{"formula": "Al2Ir3Ge", "sg": "P-3m1", "case": "(01-12) slab", "xc": "ML-RPBE", "surface formation energy [J/m2]": 0.9}
{"formula": "NbMg", "sg": "P4/mmm", "case": "(100) surface", "xc": "ML-r²SCAN", "vacuum work function [eV]": 3.5}
{"formula": "Rb3GaF6", "sg": "P-1", "case": "S on F's site, in the growth that favours it most", "xc": "ML-r²SCAN with HSE06 band edges", "remark": "further charges may be stable", "formation energy ΔEf with the Fermi level at the center of the bandgap [eV]": 1.9}
{"formula": "Sr3YAlAs2O4", "sg": "Ibca", "xc": "ML-r²SCAN", "high-frequency dielectric constant": 5.8}
{"formula": "NaNpO2(CO3)", "sg": "Pmn21", "xc": "ML-r²SCAN+U and HSE06", "total (electronic + ionic) dielectric constant": 7}
{"formula": "Na5La2Sc2Co5", "sg": "P1", "case": "(1-10) slab", "xc": "ML-r²SCAN", "surface formation energy [J/m2]": 0.4}
{"formula": "Ca2SiAl6", "sg": "R-3m", "xc": "ML-r²SCAN", "predicted band gap Eg [eV]": 0.0}
{"formula": "La3Si", "sg": "P42/n", "case": "(001) slab", "xc": "ML-r²SCAN", "vacuum work function [eV]": 2.8}
{"formula": "SrSi7N10", "sg": "Pc", "case": "O on N's site", "xc": "ML-HSE", "remark": "further charges may be stable", "(+1/0) thermodynamic transition level above the valence band edge [eV]": 4.3}
{"formula": "Sc2GeI2", "sg": "R-3m", "xc": "ML-HSE06+D3", "predicted band gap Eg [eV]": 0.3}
{"formula": "Ge3Te2S", "sg": "P3m1", "xc": "ML-r²SCAN+rVV10", "effective mass of a hole (m*h) [mₑ]": 0.27}
{"formula": "C8H20AlNO", "sg": "P-1", "case": "neutral O vacancy, O-rich", "xc": "ML-r²SCAN", "ΔEf [eV]": 4.0}
{"formula": "C16H14N4O", "sg": "P21", "xc": "ML-r²SCANh", "predicted band gap Eg [eV]": 3.6}
{"formula": "Pm-3m TiIr3 (100) on a F-43m SiC (100) substrate, lattice match 2", "xc": "ML-r²SCAN+rVV10", "remark": "this method failed a lab check", "work per unit area to separate the interface into two free surfaces [J/m2]": 5.6}
{"formula": "Fm-3m Mg2Ge(110) on P42/nmc ZrO2(101)", "xc": "ML-r²SCAN+rVV10 with HSE06 band edges", "valence band offset Ev(Mg2Ge) − Ev(ZrO2) [eV]": 4.5}
{"formula": "Ni3Co2B2", "sg": "Cmmm", "xc": "ML-r²SCAN", "bulk elastic modulus [GPa]": 237}
{"formula": "TeP8", "sg": "P-1", "case": "(100) surface, from the bulk band edges", "xc": "ML-r²SCAN", "IP [eV]": 5.2}
{"formula": "Te6Pd2S5", "sg": "C2/c", "xc": "ML-r²SCAN+rVV10", "shear modulus μ [GPa]": 12}
{"formula": "Fm-3m PbS (100) on a Fm-3m TiN (100) substrate", "xc": "ML-r²SCAN+rVV10", "remark": "this method failed a lab check", "work per unit area to separate the interface into two free surfaces [J/m2]": 0.8}
{"formula": "CuAlO(OH)2", "sg": "P21", "xc": "ML-r²SCAN", "shear modulus μ [GPa]": 52}
{"formula": "Tl2Ba3Te4", "sg": "C2/c", "xc": "ML-HSE06 with spin-orbit coupling where it matters", "CBM effective mass [mₑ]": 0.5}
{"formula": "Hf2ZrMnWC5", "sg": "R3m", "xc": "ML-r²SCAN", "predicted band gap Eg [eV]": 0.0}
{"formula": "NdBi5", "sg": "P21/m", "xc": "ML-r²SCAN", "remark": "without LO-TO splitting", "top zone-centre optical mode [cm⁻¹]": 131}
{"formula": "β-Al0.5Ga1.5O3/β-Al1.5In0.5O3 on β-Al0.75Ga1.25O3(001)", "xc": "an ML model of a dielectric-dependent hybrid+SOC", "remark": "this method failed a lab check", "conduction band offset Ec(β-Al1.5In0.5O3) − Ec(β-Al0.5Ga1.5O3) [eV]": 0.3}